Estimates, from a fitted model

Columns: ML-estimated Debye temperature θ_D [K]; ML-estimated room-temperature thermal conductivity [W/(m K)]; ML-estimated volume per atom V₀ [Å³]; ML-estimated maximum zone-centre phonon frequency [cm-1]; ML-estimated formation enthalpy [eV/atom]
Mg1.94Zn0.06Ge (Fm-3m): 466 4.4 21.6 266 -0.35
Sr2CuTe0.8Mo0.2O6: 402 2.4 12.49 778 -2.21
LuAl2Ni5: 385 27 13.24 354 -0.57
ZrGaPd2: 199 7.7 16.24 192 -0.78
LaB4Rh4: 475 18 12.39 687 -0.60
PrSiB2Rh2: 371 16 14.03 781 -0.76
Mn2InAu (F-43m, #216): 211 11 17.03 184 -0.15
F2: 157 2.3 15.15 1108 -0.22
GdIrPb2O6: 278 1.8 14.32 666 -1.75
TmPtAs: 251 5.8 19.62 197 -1.26
RuFe2Sn (Fm-3m, #225): 331 20 14.23 236 -0.07
CrH6O4Sn4 (C2/m, #12): 224 3.2 14.05 2491 -0.79
VCoBiO5: 318 1.8 13.30 897 -1.81
TiPPd2 (Fm-3m): 258 6.6 14.27 355 -0.86
BaLi13 (Fm-3c, #226): 260 30 25.0 343 0.01
NbYTi: 247 13 22.1 225 -0.02
Cr6Pt6C: 340 5.6 13.44 405 -0.26
ZrOs1.2Co0.8: 345 10 15.53 296 -0.40
PPt3Tm: 224 9 16.68 351 -1.07
Zr4V: 209 10 21.4 230 -0.04
SrGd2ZrIr2O10: 371 2.3 13.01 738 -2.65
Au0.89Ni0.11: 173 110 16.27 165 0.03
V3Sb3.5O3.5: 322 4.4 15.78 539 -1.41
As4Zn2GeSi (I-4, #82): 335 7.7 22.0 390 -0.23
PrTbDyCu3: 208 15 21.7 175 -0.23
CdNd7Fe8O24: 466 4.2 11.94 651 -2.70
LaPt2As2: 236 13 18.99 226 -0.98
PrOs6: 269 12 16.56 261 0.05
Ir0.78Nb0.22: 415 65 14.67 194 -0.54
Ca2DyRuO6: 473 2.7 12.68 746 -2.77
germanium monoxide: 380 6.4 15.04 571 -1.41
Mg3ErPt2: 248 27 19.32 287 -0.82